Machine-learning estimates, not calculations

[surrogate HSE06 hybrid DFT] tetragonal ZrSiO4 (zirconium(IV) silicate) (I41/amd), complex of sodium replacing silicon and a sodium interstitial defect (Na_{Si}–Na_{i}): complex binding energy (energy cost of separating the pair) for neutral defects = 5.92 eV
[surrogate HSE06 hybrid DFT] cubic yttrium sesquioxide, complex of zinc replacing yttrium and a cobalt interstitial defect (Zn_{Y}–Co_{i}): complex binding energy (energy cost of separating the pair) for Zn_{Y}³⁻ + Co_{i}⁰ ⇌ (Zn_{Y}–Co_{i})³⁻ = 0.97 eV
[ML-estimated r2SCAN meta-GGA] Ir (iridium), diffusion of the Cr_{Ir}-V_{Ir} complex: migration barrier = 2.39 eV
[estimated HSE06 hybrid DFT] sinoite (disilicon dinitride oxide), complex of indium replacing silicon and tungsten replacing silicon (In_{Si}–W_{Si}) (remark: shallow levels aren't counted): acceptor ionization energy (0/−) = 3.65 eV
[surrogate HSE06 hybrid DFT] CuAu-I ordered In0.5Ga0.5As, complex of cadmium replacing indium and a cobalt interstitial defect (Cd_{In}–Co_{i}), atomically ordered alloy: complex binding energy (energy cost of separating the pair) for Cd_{In}⁻ + Co_{i}²⁺ ⇌ (Cd_{In}–Co_{i})⁺ = 0.73 eV
[estimated HSE06 hybrid DFT] InP (indium monophosphide), complex of barium replacing indium and an iron interstitial defect (Ba_{In}–Fe_{i}) (remark: shallow levels aren't counted): acceptor ionization energy (0/−) = 1.29 eV
[ML-HSE06 hybrid DFT] bixbyite diindium trioxide, complex of carbon replacing indium and silicon replacing indium (C_{In}–Si_{In}): complex binding energy (energy cost of separating the pair) for Fermi energy at mid-gap = 0.82 eV
[ML-estimated HSE06 hybrid DFT] cubic Cu2O (red copper oxide) (Pn-3m), migration of the gallium interstitial, cuprite, triply positive: migration barrier = 0.58 eV
[surrogate HSE06 hybrid DFT] 3C-carborundum (F-43m), complex of boron replacing carbon and germanium replacing carbon (B_{C}–Ge_{C}): complex binding energy (energy cost of separating the pair) for B_{C}⁰ + Ge_{C}⁰ ⇌ (B_{C}–Ge_{C})⁰ = 0.59 eV
[ML-HSE06 hybrid DFT] monoclinic hafnium(IV) oxide (P21/c), complex of silicon replacing oxygen and a copper interstitial defect (Si_{O}–Cu_{i}): complex binding energy (energy cost of separating the pair) for Si_{O}⁴⁺ + Cu_{i}⁺ ⇌ (Si_{O}–Cu_{i})⁵⁺ = 0.09 eV
[ML-estimated HSE06 hybrid DFT] tetragonal strontium titanium trioxide, complex of barium replacing strontium and a carbon interstitial defect (Ba_{Sr}–C_{i}) (remark: shallow levels aren't counted): trap depth E_c − E_t (4+/2+) = 1.32 eV
[surrogate HSE06 hybrid DFT] α-aluminum(III) oxide (R-3c), complex of barium replacing aluminum and gallium replacing aluminum (Ba_{Al}–Ga_{Al}) (remark: shallow levels aren't counted): trap level E_t − E_v (2+/+) = 0.37 eV
[ML-HSE06 hybrid DFT] rutile tin(IV) oxide (P42/mnm), complex of calcium replacing tin and strontium replacing tin (Ca_{Sn}–Sr_{Sn}): complex binding energy (energy cost of separating the pair) for neutral defects = 1.92 eV
[estimated HSE06 hybrid DFT] ZrO2 (P42/nmc), Cr migration by the interstitial mechanism, tetragonal, charge +1: migration barrier = 2.06 eV
[ML-HSE06 hybrid DFT] 2H-tungsten(IV) sulfide (P63/mmc), complex of tantalum replacing tungsten and a lithium interstitial defect (Ta_{W}–Li_{i}): complex binding energy (energy cost of separating the pair) for neutral defects = 1.97 eV
[ML-predicted HSE06 hybrid DFT] fluorite calcium difluoride, complex of gallium replacing calcium and nitrogen replacing fluorine (Ga_{Ca}–N_{F}) (remark: shallow levels aren't counted): trap level E_t − E_v (2+/+) = 2.61 eV
[ML-estimated r2SCAN meta-GGA] trigonal GeO2 (germanium(IV) oxide) (P3121), migration of the carbon interstitial, α-quartz, doubly positive: migration barrier = 1.33 eV
[estimated r2SCAN meta-GGA] cubic Y3Al5O12 (yttrium aluminium garnet) (Ia-3d), migration of the gallium interstitial, garnet, triply positive: migration barrier = 0.77 eV
[ML-HSE06 hybrid DFT] cubic diamond (carbon), complex of a sulfur substitutional and a cobalt interstitial defect (S_{C}–Co_{i}): complex binding energy (energy cost of separating the pair) for S_{C}⁰ + Co_{i}⁻ ⇌ (S_{C}–Co_{i})⁻ = 2.73 eV
[ML-estimated HSE06 hybrid DFT] monoclinic InGaZnO4 (indium gallium zinc oxide) (P2/m), complex of scandium replacing zinc and a chromium interstitial defect (Sc_{Zn}–Cr_{i}), atomically ordered alloy: complex binding energy (energy cost of separating the pair) for Sc_{Zn}⁺ + Cr_{i}³⁺ ⇌ (Sc_{Zn}–Cr_{i})⁴⁺ = -1.09 eV
[estimated HSE06 hybrid DFT] ZnO (P63mc), I migration by the interstitial mechanism, wurtzite, charge -1: migration barrier = 0.94 eV
[ML-predicted HSE06 hybrid DFT] zinc-blende ZnSe (F-43m), Ge on Zn's site next to interstitial Cr (remark: shallow levels aren't counted): trap level E_t − E_v (2+/+) = 0.98 eV
[ML-estimated HSE06 hybrid DFT] anatase titanium(IV) oxide, complex of a vacancy on the oxygen sublattice and a native titanium interstitial (V_{O}–Ti_{i}): complex binding energy (energy cost of separating the pair) for V_{O}²⁺ + Ti_{i}²⁺ + 2 e⁻ ⇌ (V_{O}–Ti_{i})²⁺ = 0.08 eV
[ML-HSE06 hybrid DFT] monoclinic ordered Hf0.5Zr0.5O2 (Pc), complex of lutetium replacing zirconium and antisite zirconium on the hafnium sublattice (Lu_{Zr}–Zr_{Hf}), atomically ordered alloy (remark: shallow levels aren't counted): trap level E_t − E_v (2−/3−) = 5.57 eV
[ML-predicted HSE06 hybrid DFT] beta-Ga2O3 (C2/m), Se on O's site next to Si on Ga's site (remark: shallow levels aren't counted): trap depth E_c − E_t (6+/5+) = 4.13 eV
[surrogate HSE06 hybrid DFT] GaP (gallium monophosphide), complex of arsenic replacing gallium and barium replacing gallium (As_{Ga}–Ba_{Ga}): complex binding energy (energy cost of separating the pair) for As_{Ga}⁰ + Ba_{Ga}⁻ ⇌ (As_{Ga}–Ba_{Ga})⁻ = 0.43 eV
[ML-HSE06 hybrid DFT] 2H-WSe2 (P63/mmc), Be on W's site next to Nb on W's site (remark: shallow levels aren't counted): trap level E_t − E_v (2−/3−) = 1.18 eV
[estimated HSE06 hybrid DFT] wurtzite AlN (P63mc), Sn on Al's site next to interstitial Ni: complex binding energy (energy cost of separating the pair) for Sn_{Al}⁺ + Ni_{i}⁰ ⇌ (Sn_{Al}–Ni_{i})⁺ = 0.28 eV
[ML-estimated HSE06 hybrid DFT] ZnTe (zinc telluride), complex of carbon replacing tellurium and a vacancy on the zinc sublattice (C_{Te}–V_{Zn}): complex binding energy (energy cost of separating the pair) for C_{Te}²⁻ + V_{Zn}⁻ ⇌ (C_{Te}–V_{Zn})³⁻ = -0.57 eV
[estimated HSE06 hybrid DFT] hexagonal lanthanum sesquioxide, complex of scandium replacing lanthanum and a native oxygen interstitial (Sc_{La}–O_{i}): complex binding energy (energy cost of separating the pair) for neutral defects = 0.27 eV
[ML-estimated HSE06 hybrid DFT] GaN (gallium mononitride), complex of silicon replacing gallium and a beryllium interstitial defect (Si_{Ga}–Be_{i}) (remark: shallow levels aren't counted): trap level E_t − E_v (3+/+) = 2.81 eV
[ML-estimated HSE06 hybrid DFT] MgO (magnesium monoxide), complex of a hydrogen interstitial defect and a hydrogen interstitial defect (H_{i}–H_{i}): complex binding energy (energy cost of separating the pair) for Fermi energy at the conduction band edge = -0.18 eV